Machine-learning estimates, not calculations

| formula | theory | remark | result |
|---|---|---|---|
| Fd-3m ScNi2(110) on R-3m SrCN2(11-20) | estimated r²SCAN+rVV10 | this method failed a lab check: work of separation | ideal work of separation (W$_{sep}$) 1.3 J m-2 |
| ScGe$_{2}$ (001) [Cmcm] covered by Ir$_{3}$Si$_{4}$ (100) [Pnma] | estimated r²SCAN+rVV10 | - | ideal work of separation (W$_{sep}$) 2.6 J m-2 |
| Cmcm ZrSi(001) on Pm-3m PrMg(100) | estimated r²SCAN+rVV10 | - | ideal work of separation (W$_{sep}$) 2 J m-2 |
| MgB$_{2}$ (10-11) [P6/mmm] covered by SrSn (010) [Cmcm] | estimated r²SCAN+rVV10 | - | ideal work of separation (W$_{sep}$) 1 J m-2 |
| HgIn (11-20) [R-3m] covered by YbHg (111) [Pm-3m] | estimated r²SCAN+rVV10 | - | ideal work of separation (W$_{sep}$) 1.8 J m-2 |
| C2/c Y2GeO5(10-1) on Ibam Ba2ZnAs2(010) | estimated r²SCAN+rVV10 | - | ideal work of separation (W$_{sep}$) 1.1 J m-2 |
| Ge$_{3}$N$_{4}$ (10-10) [P31c] covered by NaCl (100) [Fm-3m] | estimated r²SCAN+rVV10 | - | ideal work of separation (W$_{sep}$) 0.8 J m-2 |
| K$_{2}$PtS$_{2}$ (011) [Immm] covered by Ta (100) [Im-3m] | estimated r²SCAN+rVV10 | this method failed a lab check: work of separation | ideal work of separation (W$_{sep}$) 1.1 J m-2 |
| P63/mmc Zr(0001) on P4/mmm CuAu(110) | estimated r²SCAN+rVV10 | - | ideal work of separation (W$_{sep}$) 3.8 J m-2 |
| Li$_{2}$CO$_{3}$ (001) covered by CuZn (110) | estimated r²SCAN+rVV10 | this method failed a lab check: a work of adhesion's change between two substrates | separation work 0.4 J m-2 |
| CuAu(101) on Mg-ended MgB2(0001) (aluminium diboride structure) | estimated r²SCAN+rVV10 | this method has passed no lab check, and failed one on pairs that react | separation work 2.8 J m-2 |
| SrPd$_{5}$ (10-10) [P6/mmm] covered by Nb$_{3}$Si$_{2}$ (100) [P4/mbm] | estimated r²SCAN+rVV10 | - | ideal work of separation (W$_{sep}$) 4.5 J m-2 |
| AlInP$_2$(100) [zincblende (110)]/thallium hexachloroplatinate (110) interface | estimated r²SCAN+rVV10 | - | ideal work of separation (W$_{sep}$) 0.6 J m-2 |
| Cs$_{2}$O (0001) [R-3m] covered by NaO (0001) [P-62m] | estimated r²SCAN+rVV10 | - | ideal work of separation (W$_{sep}$) 0.2 J m-2 |
| Sb (0001) [R-3m] covered by ZrRh$_{3}$ (111) [Pm-3m] | estimated r²SCAN+rVV10 | - | ideal work of separation (W$_{sep}$) 2.4 J m-2 |
| I4/mcm Nb5Ge3(211) on R-3 Pd20Te7(11-20) | estimated r²SCAN+rVV10 | - | ideal work of separation (W$_{sep}$) 3.4 J m-2 |